Machine-learning estimates for possibly hypothetical materials (not simulated directly):

Within ML-DFT (r2SCAN), Tm<sub>2</sub>Te<sub>4</sub>O<sub>11</sub> [C2/c] is found to have an elastic shear modulus of 44.2 GPa.

Within ML-r²SCAN+rVV10 with HSE06 band edges, a film of RbO(011) on RbBr(100) is found to have a hole barrier from RbO into RbBr of 3.42 eV.

Within ML-DFT (r2SCAN), Pt<sub>6</sub>GaGe [I-42m] is found to have an intraband plasma frequency of 3.02 eV.

BaTa<sub>3</sub>Nb<sub>7</sub>In<sub>6</sub>O<sub>29</sub> [C2/c] was studied in ML-DFT (r2SCAN), where its enthalpy of formation equals -2.62 eV atom⁻¹.

Sr3Ti2O7 [I4/mmm] was studied in ML-HSE06 with spin-orbit coupling where it matters, over all directions, where its electron band mass equals 0.63 mₑ.

a film of GaP(100) on SrH<sub>2</sub>(100) was studied in ML-r²SCAN+rVV10 with HSE06 band edges, where its hole barrier from GaP into SrH<sub>2</sub> equals 1.68 eV.

Within ML-DFT (r2SCAN), Ni-Nb-Si glass (30 at.% Nb and 10 at.% Si, balance Ni) (remark: a learned potential made the glass; the modulus is about 15% above a fully relaxed glass's) is found to have an elastic modulus of 147 GPa.

Within ML-DFT (r2SCAN), ErPdHg [P-62m] is found to have an elastic shear modulus of 27.4 GPa.

ZnAl<sub>2</sub>Se<sub>4</sub>(100)/orthorhombic CsPbBr<sub>3</sub>(010) was studied in ML-r²SCAN+rVV10 (remark: this method failed a lab check), where its work of separation W<sub>sep</sub> equals 0.24 J/m2.

Within ML-r²SCAN with HSE06 band edges, a WC/AlN(10-10) stack (remark: this method failed a lab check) is found to have an electron injection barrier of 2.74 eV.

HfSc<sub>2</sub>Tc [Immm] was studied in ML-DFT (r2SCAN), where its estimated VBM–CBM gap equals 0.00 eV.

a film of KLaO<sub>2</sub>(10-14) on BaSiO<sub>3</sub>(001) was studied in ML-r²SCAN+rVV10 with HSE06 band edges, where its hole barrier from KLaO<sub>2</sub> into BaSiO<sub>3</sub> equals 1.40 eV.